Calculated results with some random noise added

approximate HSE06 gives a P_N substitution next to a V_N vacancy in wurtzite GaN an energy of the +1/0 transition above the valence band top of 3.01 eV. approximate HSE06 gives the Si_B-V_B pair in bulk hexagonal BN (remark: v_B can rearrange into a lower defect) a binding energy for Si_B(0) + v_B(-2) → Si_B–v_B(-2) of 2.6 eV. approximate HSE06 gives Pt on the Si site next to interstitial Na in Si-I a binding energy of the +1 complex of 0.09 eV. approximate HSE06 gives Co_i in charge state +2 in HfO2 (monoclinic, unpaired electrons: 1) (remark: If the spin changes on the way, to 3 unpaired electrons, the barrier in r2SCAN could be as low as 3.10 eV; If the spin changes on the way, to 3 unpaired electrons, the barrier in HSE06 could be as low as 2.89 eV) a hopping barrier for long-range diffusion (along [1 0 1]) of 3.28 eV. approximate HSE06 gives the 1NN complex of the Be_Ga substitutional defect with a vacancy on the Ga sublattice in zinc-blende GaAs [F-43m] (remark: Be_Ga–v_Ga can rearrange into a lower defect) a transition level above valence band (-1/-2) of 0.03 eV. approximate HSE06 predicts that the first-neighbour pair formed by a vacancy on the Si sublattice and the As-on-Si substitution in zinc-blende SiGe [F-43m] (an ordered alloy) (remark: As_Si–v_Si(+1) can rearrange into a lower defect; at or just beyond a band edge in HSE06) has a location of ε(+2/+1) above the valence band edge of 0.29 eV. approximate r2SCAN gives Au(i) in charge state +1 in rock-salt MgO a long-range migration barrier (in all three dimensions) of 0.88 eV. approximate HSE06 predicts that Mg at a site normally held by In and Zr occupying one In site side by side in c-In2O3 has an association energy for Mg_In(-1) + Zr_In(+1) → Mg_In–Zr_In(0) of 0.83 eV. approximate HSE06 gives Mg substituting for Si next to Mg at a Si site in low quartz (SiO2) (remark: Mg_Si–Mg_Si can rearrange into a lower defect; the host may rearrange around Mg_Si(0)) a neutral complex dissociation energy of 4.35 eV. approximate r2SCAN gives interstitial Sn diffusion in SiC [F-43m] (3C, charge +2) (remark: The final single points moved r2SCAN's barrier by +0.29 eV, so it depends on the k-points, or on which electronic state a run finds; In r2SCAN another form that isn't compact lies up to 0.3 eV below the one that the barrier counts from; At the lowest form or the saddle a carrier is only weakly bound, and spreads over much of the supercell; At the highest saddle the closed shell isn't the lowest electronic state) a diffusion barrier (in all three dimensions) of 4.26 eV. approximate HSE06 gives Sn_i in charge state +2 in zinc-blende CdTe a kinetic barrier to long-range diffusion (in all three dimensions) of 0.59 eV. approximate HSE06 predicts that the nearest-neighbour pair of the Ca_Al substitutional defect and Hf substituting for Al in wurtzite AlN [P63mc] has a ε(0/-1) − E_V of 5.45 eV. approximate HSE06 gives La on Zr's site next to Si on Zr's site in monoclinic ZrO2 (remark: the host may rearrange around La_Zr–Si_Zr(+1); the host may rearrange around La_Zr–Si_Zr(+2)) a E_C − ε(+2/+1) of 4.26 eV. approximate HSE06 predicts that an Al_Sn substitution next to substitutional aluminum on the tin sublattice in rutile SnO2 has a binding energy of the complex formed via Al_Sn(0) + Al_Sn(+1) → Al_Sn–Al_Sn(+1) of 0.23 eV. approximate HSE06 predicts that a single S vacancy with substitutional O on the S site as its nearest neighbour in 2H-WS2 [P63/mmc] has a ε(0/-1) − E_V of 0.9 eV. approximate HSE06 gives Si on Al's site next to interstitial H in alpha-Al2O3 [R-3c] a ε(+2/0) above the valence band maximum of 5.11 eV. approximate HSE06 predicts that one Zn atom in place of a host Ga atom adjacent to substitutional Sn on the Ga site in β-Ga2O3 [C2/m] has a binding energy (positive if they attract) (between neutral defects) of 3.92 eV. approximate HSE06 predicts that interstitial vanadium diffusion in TiO2 [I4_1/amd] (anatase, net charge +5) has a ΔEm for 3D migration of 1.84 eV. approximate HSE06 gives the first-neighbour pair formed by one Si atom in place of a host La atom and O at an interstitial site in hexagonal La2O3 [P-3m1] a binding energy (positive if they attract) (Si_La(+1) + O_i(-2) → Si_La–O_i(-1)) of 1.26 eV. approximate HSE06 gives the 1NN complex of O at an interstitial site with F occupying one O site in cubic Y2O3 [Ia-3] (remark: the host may rearrange around F_O–O_i(+1)) a pair binding energy at total charge +1 of 0.25 eV. approximate HSE06 predicts that the 1NN complex of a vacancy left by a missing Al atom with N at a site normally held by O in rhombohedral LaAlO3 [R-3c] has a neutral binding energy of 3.53 eV. approximate r2SCAN gives S on As moving with a neighbouring V_As, q = +2 in In0.5Ga0.5As, with In and Ga in alternate (001) planes (the real alloy is mostly random) (remark: The search reached its limit of time before it had tried every likely hop, so a lower path is likelier than usual; The guest and the vacancy have formal charges of one sign, so they may repel, and be kept together only by the definition) an activation energy for migration (along [0 1 0]) of 1.88 eV. approximate HSE06 predicts that Li occupying one Be site and a single O vacancy side by side in bromellite (BeO) has a position of the +1/0 level above the VBM of 4.64 eV. approximate HSE06 gives a complex of a P atom occupying a Si site and a missing Hf atom in hafnon, HfSiO4 (remark: the host may rearrange around P_Si–v_Hf(+2); P_Si–v_Hf can rearrange into a lower defect; the host may rearrange around v_Hf(+2)) a Fermi-level-dependent binding energy at the valence band's top of -0.6 eV.